## Cs6BaSr2W6O24 in P2/c, No. 13
ML-DFT-r2SCAN results
Poisson ratio: 0.321

## Ca6Ir(CN2)2N3 in P21212
ML-DFT-r2SCAN results
mean field temperature: 49 K

## Na2W2O7 in P-1, No. 2, point defect F_O
ML-r²SCAN with HSE06 band edges results
remark: further charges may be stable
transition level below conduction band (+1/0): 1.20 eV

## Mg6LaNi in P4/mmm, No. 123
ML-DFT-r2SCAN results
elastic constant (C12): 29 GPa

## Nb2In5 in P4/mbm, No. 127
ML-DFT-r2SCAN results
volume: 22.0 Å³/atom

## AlSi4 in Cmmm, No. 65
ML-DFT-r2SCAN results
volume: 19.7 Å³/atom

## LiBaAgTe2 in I-4m2
ML-r²SCAN+rVV10 shifted to the HSE06 gap results
onset of direct absorption at 1 per μm: 2.21 eV

## Ta2MnAlNiBiRh2 in R32, No. 155
ML-DFT-r2SCAN results
spin polarisation at Fermi level: -7 %